Task: estimate the ML-r2SCAN+rVV10 result for Ba$_2$MgAg [R3m, No. 160].
Answer: stiffness matrix element C$_{33}$ 16 GPa

Q: What does ML-r²SCAN give for the (101) surface of CdZnPtO4 [Imma]?
A: The occupied surface-state level above the bulk VBM is 0.212 eV.

Task: estimate the ML-r2SCAN+U+rVV10 result for Cs$_3$Mn$_2$Co$_3$Br$_3$Cl$_{10}$ [P2$_1$, No. 4] (for T = 300 K).
Answer: lattice thermal diffusivity α$_L$ 0.335 mm²/s

Task: estimate the ML-r2SCAN+rVV10 result for a neutral S vacancy in SbSiS3 [R-3] (S-rich).
Answer: variation of the total magnetic moment 0.00 Bohr magnetons